In2AsP [R3m], Mg on In's site
functional: ML-HSE
remark: further charges may be stable
(0/-) charge transition level above the VBM: 0.03 eV

Lu2Mg2CuAs4Au [P3m1], Ge atom occupying an As lattice site (GeAs)
functional: ML-DD-RSH-CAM
remark: further charges may be stable
(0/-) charge transition level above the VBM: 0.00 eV

CuLuSrTe3 [Cmcm], B atom occupying a Te lattice site (BTe)
functional: ML-r2SCAN+rVV10 with HSE06 band edges
remark: further charges may be stable
(0/-) charge transition level above the VBM: 0.15 eV

CdAg2SiTe2Se2 [C2], Si-site vacancy (VSi)
functional: ML-r2SCAN+rVV10 with HSE06 band edges
remark: further charges may be stable
(0/-) charge transition level above the VBM: 0.87 eV

YOF [P21/c], Zr atom occupying an Y lattice site (ZrY)
functional: ML-r2SCAN with HSE06 band edges
remark: further charges may be stable
(0/-) charge transition level above the VBM: 6.06 eV

Al2O3 [R-3c], C atom occupying an O lattice site (CO)
functional: ML-PBE0
remark: further charges may be stable
(0/-) charge transition level above the VBM: 4.01 eV

Ge2TeSe [Pm], P atom occupying a Se lattice site (PSe)
functional: ML-r2SCAN+rVV10 with HSE06 band edges
remark: further charges may be stable
(0/-) charge transition level above the VBM: 0.00 eV

AlZnLiTe3 [P-31c], Li-site vacancy (VLi)
functional: ML-DD-RSH-CAM
remark: further charges may be stable
(0/-) charge transition level above the VBM: 0.22 eV

Ga2SiS5 [P1], Br atom occupying a S lattice site (BrS)
functional: ML-r2SCAN+rVV10 with HSE06 band edges
remark: further charges may be stable
(0/-) charge transition level above the VBM: 2.38 eV

Co6TeO12 [R-3], Co-site vacancy (VCo)
functional: ML-HSE
remark: further charges may be stable
(0/-) charge transition level above the VBM: 1.38 eV

MgZnTeSe [R3m], N on Se's site
functional: ML-DD-RSH-CAM
remark: further charges may be stable
(0/-) charge transition level above the VBM: 0.16 eV

Na3SbO3 [I-43m], H interstitial defect (H_i)
functional: ML-HSE
remark: further charges may be stable
(0/-) charge transition level above the VBM: 2.79 eV

CaMg2Bi2 [P-3m1], Hf on Mg's site
functional: ML-r2SCAN+rVV10 with HSE06 band edges
remark: further charges may be stable
(0/-) charge transition level above the VBM: 1.00 eV

cubic double perovskite BiBa2SbO6, Co atom occupying a Sb lattice site (CoSb)
functional: ML-r2SCAN with HSE06 band edges
remark: further charges may be stable
(0/-) charge transition level above the VBM: 0.53 eV

zircon-type ZrSiO4, vanadium atom occupying a Zr lattice site
functional: ML-PBE0
remark: further charges may be stable
(0/-) charge transition level above the VBM: 2.69 eV

YMnO3 [Pnma], Mn on Y's site
functional: ML-r2SCAN with HSE06 band edges
remark: further charges may be stable
(0/-) charge transition level above the VBM: 1.53 eV